Machine-learning estimates, not calculations

Crystal & Case & Theory & Binding energy (positive if they attract) (O_As(+1) + Se_As(+1) → O_As–Se_As(+2)) [eV] \\
\hline
gallium arsenide & selenium substitutional on arsenic next to an oxygen substitutional on arsenic & ML-predicted HSE & -0.15 \\